These calculated values have been blurred a little, so none is exact

compound & space group & system & functional & remark & result \\
\hline
monoclinic HfO2 & - & one F atom in an interstitial position adjacent to Sn on the Hf sublattice & approximate HSE06 & Sn_Hf–F_i can rearrange into a lower defect; the host may rearrange around F_i(0); F_i can rearrange into a lower defect & binding energy for Sn_Hf(0) + F_i(0) → Sn_Hf–F_i(0) -0.07 eV \\
SiC & F-43m & tellurium migration by the vacancy mechanism, 3C, on Si's site, paired with a vacancy of Si, charge +1, unpaired electrons: 1 & approximate r2SCAN & - & hopping barrier for long-range diffusion (in all three dimensions) 5.94 eV \\
HfZrO4 & Pc & substitutional F on the O site with one C atom in place of a host O atom as its nearest neighbour, an ordered alloy & approximate HSE06 & - & defect-pair binding energy for C_O(0) + F_O(+1) → C_O–F_O(+1) -0.1 eV \\
cubic BN & - & Be-on-B substitution next to the B vacancy & approximate HSE06 & Be_B–v_B(-3) may not be converged; Be_B–v_B can rearrange into a lower defect & -2/-3 thermodynamic level (from VBM) 3.38 eV \\
wurtzite GaN & - & one Zn atom in place of a host Ga atom adjacent to Sn occupying one Ga site & approximate HSE06 & - & binding energy for all-neutral constituents 3.75 eV \\
α-Al2O3 & - & first-neighbour pair formed by the C-on-O substitution and Y substituting for Al & approximate HSE06 & C_O–Y_Al(+6) may not be converged; the host may rearrange around C_O–Y_Al(+6); C_O(+6) may not be converged & pair binding energy at total charge +6 0.88 eV \\
monoclinic ZrO2 & - & Al occupying one Zr site and F substituting for O on neighbouring sites & approximate HSE06 & - & binding energy of the 0 complex 0.63 eV \\